Estimates from a network trained on simulations for known or invented materials.

Calculations on CoCs2S2 (Ibam, No. 72) with ML-r2SCAN and r2SCAN+rVV10 yield a static k value of 7.8.
Calculations on 1L phosphorene on a RuO2(110) electrode with ML-r2SCAN+rVV10 yield an energy per unit area to separate the interface into unrelaxed slabs of 2.14 J m-2.
With ML-r2SCAN+rVV10 with HSE06 band edges, we obtain for P63/mmc BaAgSb(0001) on P-3m1 Ge2As2Te5(0001) a valence band lineup (film measured from the substrate) of 0.80 eV.
With ML-DFT-r2SCAN, we obtain for Cl in the Al matrix (T = 500 K) a Gibbs free energy of grain boundary segregation of -1.42 eV.
Calculations on the GaAs(110)–Ta2C interface with ML-r2SCAN with HSE06 band edges (remark: this method failed a lab check) yield a Φ_Bn of 0.33 eV.
With ML-DFT-r2SCAN, we obtain for In4La2RuSn3 (P4mm, No. 99) an unscreened plasma frequency of 2.88 eV.
With ML-r2SCAN+rVV10 with HSE06 band edges, we obtain for the monoclinic TaSb2(001)/CaFe2O4-type SrY2O4(001) contact (remark: this method failed a lab check) a Φ_Bn of 1.11 eV.
With ML-r2SCAN+rVV10, we obtain for a-Al0.68Ti0.21Si0.11O1.66 (remark: a learned potential made the glass) a modulus of elasticity in tension of 140 GPa.
Calculations on the SiO2/Tc3Mo interface with ML-DFT-r2SCAN (remark: a learned potential made the glass) yield a work per unit area to separate the interface without relaxation of 1.55 J m-2.
Calculations on CaBi2O4 (R3m) with ML-DFT-r2SCAN yield a m_e* of 0.64 m0.
With ML-DFT-r2SCAN, we obtain for Zr5O4N4 (F-43m) an ε_elec from r2SCAN of 6.70.
Calculations on BiGd6O12 (R-3, No. 148) with ML-DFT-PBEsol yield a B_0 of 144 GPa.